Ge4 La3 Li1 Na3 Y1 (P-62m) by ML-r2SCAN -> interband imaginary permittivity ε″ at 3 eV 13.2